Machine-learning estimates, not calculations

| Compound | Method | Remark | Work of separation W_sep [J/m^2] |
|---|---|---|---|
| I41/amd SrCu2O2(100) on 4H SiC(11-20) | surrogate r²SCAN+rVV10 | - | 2.5 |
| Pbam Ru5Si3(010) on R-3m NaLuS2(0001) | surrogate r²SCAN+rVV10 | this method failed a lab check: work of separation | 0.8 |
| strontium(001)–molybdenum mononitride (10−11) interface | surrogate r²SCAN+rVV10 | this method has passed no lab check, and failed one on pairs that react | 1.9 |
| P63/mmc Ru(10-10) on R-3m KLaO2(0001) | surrogate r²SCAN+rVV10 | this method failed a lab check: work of separation | 0.6 |
| titanium disilicide (111) [Fddd] covered by rhodium silicide (100) [P2_13] | surrogate r²SCAN+rVV10 | - | 2.5 |
| AgMg(110)–molybdenum diboride (01−12) interface | surrogate r²SCAN+rVV10 | this method has passed no lab check, and failed one on pairs that react | 2.5 |
| Ca4Bi2O(001) [I4/mmm] covered by nickel carbide (10-14) [R-3c] | surrogate r²SCAN+rVV10 | this method failed a lab check: work of separation | 1.9 |
| tantalum phosphide (001) [I4_1md] covered by Y3Ge5(001) [Fdd2] | surrogate r²SCAN+rVV10 | - | 3.6 |